Approximate values: calculated results with some random noise added.

Note on K0.5Ag0.5TaO3/K0.5Na0.5Ta0.25Nb0.75O3 on PbSn0.5Ti0.5O3(001) (remark: this method failed a lab check: barrier for electrons): conduction band offset (K0.5Na0.5Ta0.25Nb0.75O3 relative to K0.5Ag0.5TaO3) with approximate dielectric-dependent hybrid + SOC is -0.51 eV.
At the approximate r2SCAN+rVV10 with HSE06 band edges level, the conduction band offset (ScF3 relative to BaSrTi2O6) for Pm-3m ScF3(100) on I4mm BaSrTi2O6(110) [perovskite (100)] is about 1.55 eV.
For vacancy-assisted diffusion of substitutional calcium on aluminum sites in corundum Al2O3 (4- charge state) (remark: 2 of the search's elastic bands or relaxations gave no result, which could hide a lower path; The guest and the vacancy have formal charges of one sign, so they may repel, and be kept together only by the definition), the approximate HSE06 Em in the (0 0 1) plane is 2.63 eV.
The table lists the approximate HSE06 segregation energy relative to bulk silicon for an interstitial bromine impurity at the film-substrate interface of Si0.5Ge0.5 on Si(111) (impurity sheet density 1.95×10¹⁴ cm⁻²) (remark: another sort of site lies lower; the alloy is an ordered stand-in) as -0.2 eV.
With approximate HSE06, the 3D migration barrier for interstitial silver (Ag_i) diffusion in rhombohedral LiTaO3 (1+ charge state) is about 2.3 eV.
The table lists the approximate HSE06 (-2/-3) charge transition level above the VBM for the (v_Ge + P_Ge) complex in diamond-cubic Ge as 0.61 eV.
We report the approximate r2SCAN per-defect segregation energy for a Σ3(112) Cu bicrystal with C inserted at grain-boundary interstitial site 1 (4× supercell) as about -0.7 eV.
The approximate r2SCAN number for the Em in the (0 0 1) plane of Ti migration by the vacancy mechanism in BeO (P63mc, wurtzite, on Be's site, paired with a vacancy of Be, charge 0) is 2.5 eV.
Estimated (-1/-3) charge transition level above the VBM for a vacancy of N next to a vacancy of Si in beta-Si3N4 (P63/m) (approximate r2SCAN): about 1.89 eV.
Note on Pt migration by the vacancy mechanism in Mo (Im-3m, bcc, on Mo's site, paired with a vacancy of Mo): solute-vacancy binding energy (positive = attractive) with approximate r2SCAN is about 0.7 eV.
Approximate r2SCAN binding energy of the complex (positive = bound) for (As_Si–C_Si)⁻¹ formed from As_Si⁻¹ + C_Si⁰ for the (C_Si + As_Si) complex in quartz (SiO2) (P3_221, No. 154) (remark: the host may rearrange around As_Si–C_Si(-1)): 1.77 eV.
For the (+1/0) charge transition level above the VBM for the (Zn_Al + Mg_Al) complex in 2H-AlN, the approximate PBE0 value is 0.78 eV.
Here the metastable (0/-1) charge transition level above the VBM for the (Ta_Hf + F_O) complex in HfZrO4 (Pc, No. 7, long-range-ordered alloy) is given by approximate HSE06 as about 4.36 eV.
For vacancy-assisted diffusion of substitutional zirconium on rhodium sites in fcc Rh, we find the approximate r2SCAN Arrhenius activation energy for diffusion to be 3.5 eV.
